Estimates, from a fitted model

ML-estimated band gap [eV]
AgO2 | 1.22
orthorhombic Ba3AsS7 (space group Imm2, #44) | 2.49
V2S5 | 0.79
Cs4ZnCr2Cl12 | 2.75
Eu0.9Ba0.1S | 1.76
Rb3Nb2Se11 | 1.57
BaZn3GeP4 | 1.17
Ni5V2O10 (space group P21/c) | 2.19